Estimates, from a fitted model

# ML-estimated volume per atom [Å³]; ML-estimated incompressibility [GPa]; ML-estimated Young's modulus [GPa]; ML-estimated enthalpy of formation from the elements [eV/atom]; ML-estimated Debye temperature [kelvins]
AsH2SeNF10 13.09 12.6 16.6 -1.68 195
AlBa5O11W2 15.51 102 122 -2.99 328
K3NaSn2O6 [C2/c] 15.92 58 76 -1.92 348
Y2Al6Si4Au 19.67 90 109 -0.48 391
Li2PdCl4 [Cmce] 21.2 20.6 28.2 -1.52 235
Ni3Ag2Ge3 14.29 128 119 -0.16 289
BaEu2Ge2S6O 24.4 44.9 56 -1.75 243
V6H5I2N 12.44 71 96 -0.45 351
LaSbBr1.95S2Cl0.05 27.8 29.4 36.5 -1.43 188
Cs2S2NiH6 [Pnma] 19.30 12.3 18.3 -0.49 174
LuSiO 16.18 121 188 -2.37 409
Y13Ti7Se16O15 18.01 84 96 -2.77 294
Rb6TeI4 48.1 12.0 15.1 -1.55 117
Cs3VP3NO9 [P213] 17.39 38.8 54 -2.41 291
CrO7TeZn2 [P21] 11.38 135 146 -1.70 443
CsH6S2WC2O 14.72 12.8 16.7 -0.43 181
AlH2Ta6O4I4N2 18.64 52 74 -1.37 204
CaPtMg 21.8 68 75 -0.77 244
Sm0.26TiFeBi0.74PbO6 [P4mm] 12.80 99 119 -2.12 333
SrPd3Ga2 18.26 105 124 -0.77 303
Ba3Dy3Al6BO18 13.12 126 154 -3.54 454
Rb3Eu9AlF33 14.68 55 71 -3.93 285
Ti4CdZn3O12 10.70 182 195 -2.65 516
Ca2Mn2S2OF2 15.85 71 97 -2.59 344